# Machine-learning estimates for materials that may not exist (not first-principles results)

Calculations on a La self-interstitial in Sr2La4Al7N5O11 in #4 (in the growth environment that most promotes this defect) with ML-r²SCAN with HSE06 band edges (remark: further charges may be stable) yield a formation energy with the Fermi level at midgap of 2.82 eV.
With ML-r²SCAN with HSE06 band edges, we obtain for a substitutional N impurity at the Te site in Zn3TeS2 in #9 (in the growth environment that most promotes this defect) (remark: further charges may be stable) a formation energy with the Fermi level at midgap of 1.66 eV.
With an ML model of the study of a defect (r²SCAN+rVV10, against HSE06's band edges, with one trapped carrier's self-interaction removed), we obtain for a substitutional Si impurity at the Al site in GaAl3Te6 in #2 (remark: further charges may be stable) a defect formation energy (DFE) with EF at the center of the band gap, under defect-favoring growth conditions of 0.78 eV.
Calculations on Mg on In's site in CuIn3P2Te2 in P-4m2 (in the growth that favours it most) with ML-r²SCAN+rVV10 with HSE06 band edges (remark: further charges may be stable) yield a formation energy with the Fermi level at midgap of 0.58 eV.
With ML-r²SCAN with HSE06 band edges, we obtain for antisite La on the Ba sublattice in Ba3La4O9 in #166 (in the growth environment that most promotes this defect) (remark: further charges may be stable) a formation energy with the Fermi level at midgap of -1.28 eV.
With ML-r²SCAN+rVV10 with HSE06 band edges, we obtain for a Ge self-interstitial in GeSe in #62 (in the growth environment that most promotes this defect) (remark: further charges may be stable) a formation energy with the Fermi level at midgap of 2.29 eV.
Calculations on Si on Al's site in Al4Sb3As in P-43m with an ML model of the study of a defect (r²SCAN+rVV10, against HSE06's band edges) (remark: further charges may be stable) yield a defect formation energy (DFE) with EF at the center of the band gap, under defect-favoring growth conditions of 0.82 eV.
Calculations on the Au interstitial in GaAl3O6 in #33 with an ML model of the study of a defect (r²SCAN, against HSE06's band edges) (remark: further charges may be stable) yield a defect formation energy (DFE) with EF at the center of the band gap, under defect-favoring growth conditions of 7.28 eV.